Surrogate-model predictions

ML-estimated hybrid DFT (HSE06) predicts that a phosphorus substitutional on hafnium paired with a tellurium substitutional on oxygen (P_Hf–Te_O) in monoclinic ordered Hf0.5Zr0.5O2 (Pc) (modeled as an ordered alloy) has an E_b (> 0 is attractive) for neutral pair from neutral constituents of 1.46 eV. estimated hybrid DFT (HSE06) predicts that I on Te's site next to Zr on Zn's site in ZnTe (F-43m) has an E_b (> 0 is attractive) for I_Te (q = +1) + Zr_Zn (q = +2) ⇌ (I_Te–Zr_Zn) (q = +3) of -0.69 eV. ML-predicted hybrid DFT (HSE06) predicts that a lanthanum substitutional on hafnium paired with a silicon-site vacancy (La_Hf–V_Si) in hafnon (hafnium silicate) has an E_b (> 0 is attractive) for La_Hf (q = -1) + V_Si (q = -4) ⇌ (La_Hf–V_Si) (q = -5) of -0.91 eV. ML-predicted hybrid DFT (HSE06) predicts that Ge on In's site next to Ge on In's site in zinc-blende InP (F-43m) has an E_b (> 0 is attractive) for E_F = E_v + E_g/2 of -0.35 eV. ML-predicted hybrid DFT (HSE06) predicts that a beryllium substitutional on silicon paired with an interstitial lithium atom (Be_Si–Li_i) in α-quartz silica (P3_221) has an E_b (> 0 is attractive) for Be_Si (q = 0) + Li_i (q = +1) ⇌ (Be_Si–Li_i) (q = +1) of 0.65 eV. surrogate hybrid DFT (HSE06) gives a phosphorus substitutional on hafnium paired with an interstitial nitrogen atom (P_Hf–N_i) in m-hafnia an E_b (> 0 is attractive) for P_Hf (q = +1) + N_i (q = -1) ⇌ (P_Hf–N_i) (q = 0) of 1.72 eV. ML-predicted hybrid DFT (HSE06) predicts that a carbon substitutional on oxygen paired with a tin substitutional on germanium (C_O–Sn_Ge) in quartz-type germania has an E_b (> 0 is attractive) for C_O (q = +2) + Sn_Ge (q = 0) ⇌ (C_O–Sn_Ge) (q = +2) of 1.11 eV. surrogate hybrid DFT (HSE06) gives As on Ga's site next to Li on Ga's site in wurtzite GaN (P63mc) an E_b (> 0 is attractive) for As_Ga (q = +2) + Li_Ga (q = -1) ⇌ (As_Ga–Li_Ga) (q = +1) of 1.41 eV. ML-estimated hybrid DFT (HSE06) gives Sc on La's site next to interstitial H in rhombohedral LaAlO3 (R-3c) an E_b (> 0 is attractive) for Sc_La (q = 0) + H_i (q = -1) ⇌ (Sc_La–H_i) (q = -1) of 0.37 eV. ML-hybrid DFT (HSE06) gives P on O's site next to Ti on Al's site in α-Al2O3 (R-3c) an E_b (> 0 is attractive) for p-type limit, E_F = E_v of -1.65 eV. ML-hybrid DFT (HSE06) gives Cu on Mg's site next to a vacancy of Mg in MgO (Fm-3m) an E_b (> 0 is attractive) for Cu_Mg (q = +1) + V_Mg (q = -2) ⇌ (Cu_Mg–V_Mg) (q = -1) of 1.22 eV. ML-predicted hybrid DFT (HSE06) predicts that a gallium substitutional on zirconium paired with a zirconium-site vacancy (Ga_Zr–V_Zr) in monoclinic zirconium dioxide (P2_1/c) has an E_b (> 0 is attractive) for Ga_Zr (q = +1) + V_Zr (q = 0) ⇌ (Ga_Zr–V_Zr) (q = +1) of 1.22 eV. ML-predicted hybrid DFT (HSE06) gives a calcium substitutional on gallium paired with an interstitial vanadium atom in β-gallium(III) oxide (C2/m) an E_b (> 0 is attractive) for Ca_Ga (q = -1) + vanadium_i (q = +2) ⇌ (Ca_Ga–vanadium_i) (q = +1) of 0.99 eV. estimated hybrid DFT (HSE06) predicts that K on Zn's site next to interstitial Fe in InGaZnO4 (P2/m) (an ordered alloy) has an E_b (> 0 is attractive) for K_Zn (q = 0) + Fe_i (q = +3) ⇌ (K_Zn–Fe_i) (q = +3) of 1.18 eV. surrogate hybrid DFT (HSE06) predicts that C on S's site next to Zn on W's site in 2H-WS2 (P63/mmc) has an E_b (> 0 is attractive) for C_S (q = -1) + Zn_W (q = -2) ⇌ (C_S–Zn_W) (q = -3) of -0.54 eV. ML-hybrid DFT (HSE06) predicts that a tantalum substitutional on silicon paired with an interstitial copper atom (Ta_Si–Cu_i) in 4H-silicon carbide has an E_b (> 0 is attractive) for Ta_Si (q = 0) + Cu_i (q = -1) ⇌ (Ta_Si–Cu_i) (q = -1) of 1.18 eV.